Formula; Symmetry; Functional; Result
La5AsTe4; Immm; ML-r2SCAN meta-GGA; longitudinal sound speed 3.94 km/s
Lu(10-10) on top of WO3(001); -; ML-r2SCAN+rVV10; shortest distance across 2.12 Å
Tl2MgCrF6; I4/mmm; ML-r2SCAN+U; electron density of states mass 0.60 m_e
triclinic WCsO3F; P-1; ML-r2SCAN shifted to the HSE06 gap; refractive index at 589 nm (along c) 1.80
orthorhombic Al2SiTe; Pna21; ML-HSE06 hybrid DFT; volume 26.2 Å³ per atom
monoclinic W2CrZr2Se3O9; C2; ML-HSE06 hybrid DFT; predicted least direct gap with spin-orbit coupling 1.21 eV
tetragonal ZnCu4Ca2P3; P-4m2; ML-r2SCAN meta-GGA; cohesive energy with spin-orbit coupling 3.76 eV/atom
monoclinic ZnCaOSe; C2/m; ML-r2SCAN meta-GGA; electron polaron mass 0.319 m_e
Ti2AlN(10-10) on top of SnO2(100); -; ML-r2SCAN+rVV10; interface dipole -1.86 eV
tetragonal InRuSc2Ge; P4/mmm; ML-r2SCAN meta-GGA; interband ε2 (0.5 eV) 27.2
SrScO2F; P4/mmm; ML-r2SCAN meta-GGA; electron Frohlich coupling 4.2
orthorhombic V2ZrO6; Pbca; ML-r2SCAN+U+rVV10; magnetisation 0.223 T
tetragonal MnVYGe2; I-4m2; ML-r2SCAN meta-GGA; transverse sound speed 3.02 km/s
rhombohedral Mg7Te10; R-3m; ML-r2SCAN+rVV10; transverse sound speed 1.88 km/s
orthorhombic CrK3O4; P212121; ML-r2SCAN+U and HSE06; largest thickness coupling k2 0.25 %
cubic HfTh6CeO16; F-43m; ML-r2SCAN shifted to the HSE06 gap; Abbe number 25.7